These calculated values have been blurred a little, so none is exact.

Within approximate HSE06 (VASP, unrelaxed, k points: 2), the segregation energy from the bulk for S for Ge in the film (site 9, with 5 Ti, 1 Ge and 2 Si as neighbours) at a contact of amorphous Ti0.50(Si,Ge)0.50 on Si0.5Ge0.5, sample 4 comes to about -2.19 eV.
Turning to Se for Ge in the film (site 1, with 4 Ti, 2 Ge and 1 Si as neighbours) at a contact of amorphous Ti0.50(Si,Ge)0.50 on Si0.5Ge0.5, sample 22, the approximate r²SCAN (VASP, relaxed) segregation energy from the bulk amounts to -2.64 eV.
As for silicon contacted by amorphous Ti0.50Si0.50 (sample 26) with B in place of Si at site 2 of plane 4 (4 neighboring Si atoms), the segregation energy from the bulk with approximate r²SCAN (Ansatz, unrelaxed, k points: 4) comes out at -0.6 eV.
Next is B in a void of the film (site 2, with 1 Ti and 2 Si as neighbours) at a contact of amorphous Ti0.50Si0.50 on Si, sample 4, where approximate r²SCAN (VASP, relaxed, k points: 4) puts the segregation energy from the bulk at -0.79 eV.
Result for P_Si in the film at the a-Y0.33Si0.67/Si interface (sample 4, site 3, neighbors: 3 Y, 3 Si), approximate r²SCAN (Ansatz, on VASP's structure) level, segregation energy from the bulk: about -0.97 eV.
Q: What is the approximate r²SCAN (Ansatz, on VASP's structure) segregation energy from the bulk for sample 9 of the contact of amorphous Ti0.50(Si,Ge)0.50 on Si0.5Ge0.5 with Ge replaced by P at plane 5, site 3 (3 Ge and 1 Si neighbours)? A: about -0.21 eV.
